Machine-learning estimates, not calculations

## hexagonal LiO(0001) with a trigonal HfS₂(0001) overlayer
ML-estimated r²SCAN+rVV10 results
interface separation energy: 0.55 J/m²

## α-V₃S(110) with an AuCu3-type TmIn₃(100) overlayer
ML-estimated r²SCAN+rVV10 results
interface separation energy: 2.41 J/m²

## Fm-3m Pt(111) on Imm2 Cu2GeTe3(101)
ML-estimated r²SCAN+rVV10 results
interface separation energy: 2.16 J/m²

## matlockite-structured BiOCl(001) with a TiN(001) overlayer
ML-estimated r²SCAN+rVV10 results
remark: this method failed a lab check: a work of adhesion's change between two substrates
work of interfacial separation per unit area: 0.64 J/m²

## SiC(110) (zinc blende type) with a CuAu(101) overlayer
ML-estimated r²SCAN+rVV10 results
remark: this method failed its lab check
work of interfacial separation per unit area: 2.51 J/m²

## cubic RhSi(110) with a fluorite-type NiSi₂(110) overlayer
ML-estimated r²SCAN+rVV10 results
interface separation energy: 2.36 J/m²

## tetragonal CdSiAs₂(110) with a chalcopyrite MgGeAs₂(110) overlayer
ML-estimated r²SCAN+rVV10 results
interface separation energy: 1.43 J/m²

## Ga(010) on SrF2(110) (fluorite structure)
ML-estimated r²SCAN+rVV10 results
remark: this method failed a lab check: a work of adhesion's change between two substrates
work of interfacial separation per unit area: 0.42 J/m²

## hexagonal HfB₂(0001) with a delafossite PtCoO₂(0001) overlayer
ML-estimated r²SCAN+rVV10 results
interface separation energy: 7.43 J/m²

## tetragonal PdHg(101) with a tetragonal Pd₄Se(100) overlayer
ML-estimated r²SCAN+rVV10 results
interface separation energy: 2.75 J/m²

## I4/mmm TaNi2(001) on Pa-3 PdSb2(110)
ML-estimated r²SCAN+rVV10 results
interface separation energy: 3.19 J/m²

## Pm-3m TlCl(110) on R3c BiAlO3(11-20)
ML-estimated r²SCAN+rVV10 results
interface separation energy: 0.77 J/m²

## monoclinic HfSe₃(101) with a cubic SrTiO₃(100) overlayer
ML-estimated r²SCAN+rVV10 results
interface separation energy: 0.47 J/m²

## sinoite-structured Si₂N₂O(110) with a V(110) overlayer
ML-estimated r²SCAN+rVV10 results
remark: this method failed its lab check
work of interfacial separation per unit area: 2.82 J/m²

## rock-salt KI(100) with a body-centered tetragonal In(001) overlayer
ML-estimated r²SCAN+rVV10 results
remark: this method failed a lab check: work of separation
interface separation energy: 0.28 J/m²

## tetragonal Ba₂ZnN₂(101) with an orthorhombic RuB₂(100) overlayer
ML-estimated r²SCAN+rVV10 results
remark: this method failed a lab check: work of separation
interface separation energy: 0.94 J/m²

## cubic CdSe(100) with a bcc V(110) overlayer
ML-estimated r²SCAN+rVV10 results
remark: this method failed a lab check: work of separation
interface separation energy: 2.49 J/m²

## monoclinic Hf₂Te(001) with a C15 ZrW₂(100) overlayer
ML-estimated r²SCAN+rVV10 results
interface separation energy: 2.54 J/m²

## palmierite-type Sr₃V₂O₈(011̄2) with an orthorhombic ScGe₂(001) overlayer
ML-estimated r²SCAN+rVV10 results
remark: this method failed a lab check: work of separation
interface separation energy: 1.08 J/m²

## tetragonal PbClF(001) with a cubic ZnGa₂O₄(100) overlayer
ML-estimated r²SCAN+rVV10 results
interface separation energy: 0.93 J/m²

## bcc Nb(110) with an orthorhombic AuSn₄(001) overlayer
ML-estimated r²SCAN+rVV10 results
interface separation energy: 2.77 J/m²

## tetragonal MnO₂(100) with a WC-type MoP(101̄0) overlayer
ML-estimated r²SCAN+rVV10 results
remark: this method failed a lab check: work of separation
interface separation energy: 1.38 J/m²

## tetragonal CuAlS₂(101) with a hexagonal Tm(0001) overlayer
ML-estimated r²SCAN+rVV10 results
remark: this method failed a lab check: work of separation
interface separation energy: 2.48 J/m²

## tetragonal TiAl₃(112) with a trigonal Ag₂F(101̄0) overlayer
ML-estimated r²SCAN+rVV10 results
interface separation energy: 2.48 J/m²

## cubic La₂Hf₂O₇(110) with a cubic LuMg(100) overlayer
ML-estimated r²SCAN+rVV10 results
remark: this method failed a lab check: work of separation
interface separation energy: 1.55 J/m²

## trigonal Se(101̄0) with a cubic PrB₆(111) overlayer
ML-estimated r²SCAN+rVV10 results
remark: this method failed a lab check: work of separation
interface separation energy: 0.81 J/m²

## CsCl-type TmTl(111) with a hexagonal Be(101̄1) overlayer
ML-estimated r²SCAN+rVV10 results
interface separation energy: 2.2 J/m²

## rock salt-structured VN(001) with a Li(110) overlayer
ML-estimated r²SCAN+rVV10 results
remark: this method has passed no lab check, and failed one on pairs that react
work of interfacial separation per unit area: 1.89 J/m²

## cubic BeS(110) with a bcc Na(110) overlayer
ML-estimated r²SCAN+rVV10 results
remark: this method failed a lab check: work of separation
interface separation energy: 0.42 J/m²

## P-3m1 Ni2In3(01-11) on Fm-3m ErSb(100)
ML-estimated r²SCAN+rVV10 results
interface separation energy: 1.26 J/m²

## cubic TiN(100) with a β′-TaRu(101) overlayer
ML-estimated r²SCAN+rVV10 results
interface separation energy: 3.36 J/m²

## rhombohedral La₄Ti₃O₁₂(101̄4) with a tetragonal YSi₂(001) overlayer
ML-estimated r²SCAN+rVV10 results
remark: this method failed a lab check: work of separation
interface separation energy: 0.95 J/m²